{"formula": "cubic Nb3Ge(100) contact to rhombohedral Bi2GeTe4(0001)", "xc": "ML-r2SCAN+rVV10 with HSE06 band edges", "remark": "this method failed a lab check", "electron barrier height [eV]": -0.16}
{"formula": "monoclinic MoO2(100) contact to monoclinic LuTaO4(010)", "xc": "ML-r2SCAN+rVV10 with HSE06 band edges", "remark": "this method failed a lab check", "electron barrier height [eV]": 1.58}
{"formula": "cubic VN(100) contact to cubic SrCl2(111)", "xc": "ML-r2SCAN+rVV10 with HSE06 band edges", "remark": "this method failed a lab check", "electron barrier height [eV]": 2.13}
{"formula": "delafossite PtCoO2(0001) contact to orthorhombic SrSnO3(010)", "xc": "ML-r2SCAN+rVV10 with HSE06 band edges", "remark": "this method failed a lab check", "electron barrier height [eV]": 1.11}
{"formula": "Pm-3m FeNi3(110) on Fd-3m Ge(111), fit 2", "xc": "ML-r2SCAN+rVV10 with HSE06 band edges", "remark": "this method failed a lab check", "electron barrier height [eV]": 0.58}
{"formula": "rhombohedral Ni3C(10-14) contact to trigonal CaMg2Sb2(0001)", "xc": "ML-r2SCAN+rVV10 with HSE06 band edges", "remark": "this method failed a lab check", "electron barrier height [eV]": 0.57}
{"formula": "Fm-3m Rh2P(100) on Fm-3m NaF(100)", "xc": "ML-r2SCAN+rVV10 with HSE06 band edges", "remark": "this method failed a lab check", "electron barrier height [eV]": 2.94}
{"formula": "hexagonal Re(0001) contact to orthorhombic antiperovskite Ba3GeO(010)", "xc": "ML-r2SCAN+rVV10 with HSE06 band edges", "remark": "this method failed a lab check", "electron barrier height [eV]": 0.72}